Estimates, from a fitted model

# ML-estimated bulk modulus [GPa]; ML-estimated Debye temperature Θ_D [K]; ML-estimated enthalpy of formation ΔH_f [eV per atom]; ML-estimated volume per atom [Å³]
TaGaIr2 | 265 260 -0.58 14.86
Ba0.42Ni4Sb10.51Sn1.49 | 81 254 -0.24 23.0
YVS4 | 58 292 -1.42 22.0
Na5In2GeAs5 | 32.3 229 -0.45 25.4
CeCo2GeNb4O16 | 159 472 -2.62 11.82
Fe2CuSe3 | 38.3 219 -0.36 21.0
HIr | 262 320 0.15 8.59
yttrium difluoride (YF2) | 85 386 -3.74 14.71
CeMg5Co (P4/mmm) | 49.8 310 -0.11 22.4
Fe1.79Mg0.21SiO4 | 146 539 -2.30 10.76
EuIn2O4 | 151 381 -2.38 13.59
Sc2AlF9 | 75 527 -4.12 14.58
Na2Co2RuH8 | 41.1 398 -0.18 9.01
Fe(ClO3)3 | 22.8 266 -0.30 14.56
Zr0.8Ta0.2C0.98 | 239 664 -1.02 12.63
NaMn3 | 50 315 0.07 17.18
Ba2CaNi2(BiO4)2 | 78 299 -2.03 15.03
Fe6W6Zr | 265 397 -0.03 13.88
Li0.03Mn0.98Ba0.02O2 | 152 566 -1.87 10.19
KNiMo3F21 | 16.5 237 -2.51 14.47
Tl3Te3As | 18.0 98.0 -0.22 32.5
Zr0.9Ti0.1CoSb | 134 393 -0.77 18.46
Bi1.3Sb0.7Se3 (R-3m) | 44.9 186 -0.27 27.8
Fe0.945Cr0.105Te | 34.6 196 -0.16 21.2